However they are worded, all statements below give machine-learned estimates of the named method's results, not calculations or measurements. Some random noise has been added.

Checked the ML-estimated r2SCAN+rVV10 impurity-modified work of separation for ZnO(10-10) (wurtzite structure) covered first with Ti impurities at 6.0e14 cm⁻² and then with Pd(001) (remark: this method failed a lab check: a work of adhesion's change between two substrates) and got 3.6 J/m^2.
Evaluating the relaxed work of separation (cost per unit area of detaching the film, with the impurity on the more favourable face) for an interface holding 9.7 atoms of S per square nanometre between Na(110) and SrF2(111) (fluorite structure) (remark: not checked against measurements) with ML-estimated r²SCAN gives 0.00 J/m^2.
We report the ML-estimated r²SCAN interfacial work of separation (both surfaces relaxed, impurity retained by the one that binds it more strongly) for the interface between CoAl(110) and V-terminated VB2(0001) (aluminium diboride structure) containing 1.2e15 atoms/cm² of H (remark: not checked against measurements) as 2.4 J/m^2.
For Cu(111) on B-terminated ZrB2(0001) (aluminium diboride structure) with O at a dose of 3.3e14 cm^-2 trapped beneath the film (remark: this method has passed no lab check, and failed one on pairs that react), the work of separation (relaxed separated slabs minus the joined interface, per unit area, with the impurity on its preferred side) expected from ML-estimated r2SCAN+rVV10 is about 3.04 J/m^2.
Property: separation energy per unit area (after relaxation, impurity kept on the side that minimizes the energy); system: Cu(111) on Ti-terminated TiB2(0001) (aluminium diboride structure) with 0.15 ML of F trapped beneath the film (remark: this method has passed no lab check, and failed one on pairs that react); ML-estimated r2SCAN+rVV10 value: about 2.6 J/m^2.
Using ML-estimated r²SCAN, we find that the work of adhesion (energy per area to part the interface into relaxed surfaces, leaving the impurity where the energy is lower) for the TiN(001)/Al-terminated V2AlC(0001) (211 MAX structure) junction incorporating P at 12.8 atoms per nm² (remark: not checked against measurements) is 1.0 J/m^2.
Going by ML-estimated r2SCAN+rVV10, the work of adhesion (energy per area to part the interface into relaxed surfaces, leaving the impurity where the energy is lower) for Au(001) on TiN(001) (rock salt structure) with N impurities at 8.7e14 cm⁻² where the two meet (remark: this method has passed no lab check, and failed one on pairs that react) should be 1.0 J/m^2.
The ML-estimated r²SCAN result for the relaxed separation work (lower of the values for leaving the impurity on the film or on the substrate) of the Au(111)/LiTaO3(10-10) (lithium niobate structure) stack with 1.1e15 atoms/cm² of S between the layers (remark: not checked against measurements) is 0.1 J/m^2.
If you need the interfacial work of separation (both surfaces relaxed, impurity retained by the one that binds it more strongly) for Sn(100) on B-terminated ScB2(11-21) (aluminium diboride structure) with 9.5 atoms of Al per square nanometre trapped beneath the film (remark: this method has passed no lab check, and failed one on pairs that react), ML-estimated r2SCAN+rVV10 gives 1.5 J/m^2.
The short answer is that the ML-estimated r²SCAN interfacial work of separation for TiSi(210) (FeB structure) covered first with 4.8 Mg atoms per square nanometre and then with Bi(0001) (remark: not checked against measurements) is about 1.2 J/m^2.
The ML-estimated r2SCAN+rVV10 data give the relaxed interfacial work of separation for Pt-terminated PtCoO2(0001) (delafossite structure) coated with Os(0001), with 8.3e14 P atoms per square centimetre at the boundary (remark: this method has passed no lab check, and failed one on pairs that react) as about 3.93 J/m^2.
If you need the relaxed interfacial work of separation for Rh(001) deposited over P at 13.5 atoms per nm² on LiNbO3(11-20) (lithium niobate structure) (remark: this method failed a lab check: a work of adhesion's change between two substrates), ML-estimated r2SCAN+rVV10 gives 0.3 J/m^2.
Property: work of adhesion (energy per area to part the interface into relaxed surfaces, leaving the impurity where the energy is lower); system: Cu(111) on YB6(111) (calcium hexaboride structure) with B at 8.1 atoms per nm² between them (remark: this method has passed no lab check, and failed one on pairs that react); ML-estimated r2SCAN+rVV10 value: 2.30 J/m^2.
In the ML-estimated r²SCAN description of Au(001) deposited over S at a coverage of 1/3 ML on Pd2Si(11-21) (Fe2P structure) (remark: not checked against measurements), the relaxed work of adhesion is 0.73 J/m^2.
Q: What is the ML-estimated r²SCAN separation energy per unit area (after relaxation, impurity kept on the side that minimizes the energy) for a film of Os(0001) on ZrO2-terminated BaZrO3(001) (cubic perovskite structure) with 9.5e14 atoms/cm² of N at the interface (remark: not checked against measurements)? A: about 0.7 J/m^2.
